Surrogate-model predictions

surrogate HSE06 predicts that Ti migration by the interstitial mechanism in Y2O3 [Ia-3] (bixbyite, charge 0) has a diffusion barrier of 1.66 eV. ML-r2SCAN predicts that interstitially diffusing Te in the +2 charge state in GeO2 [P42/mnm] (rutile) has a diffusion barrier of 1.09 eV. ML-predicted r2SCAN gives P migration by the vacancy mechanism in BeO [P63mc] (wurtzite, on O's site, paired with a vacancy of O, charge +1) a migration enthalpy of 3.04 eV. surrogate r2SCAN predicts that mobile interstitial Ti, q = +4 in ZnS (zinc-blende) has a hopping barrier for long-range diffusion of 1.79 eV. estimated r2SCAN predicts that Hf_i carrying total charge 0 in Si3N4 (β-phase) has a migration barrier of 0.63 eV. ML-predicted HSE06 predicts that mobile interstitial N carrying total charge -1 in 3C-SiC has a rate-limiting migration barrier of 2.42 eV. surrogate r2SCAN gives interstitial Pd atoms, q = +1 in zinc-blende AlAs a migration energy of 0.36 eV. surrogate r2SCAN gives O-site Te with an adjacent O vacancy in the 0 charge state in Sc2O3 [Ia-3] (bixbyite) a long-range migration barrier of 3.03 eV.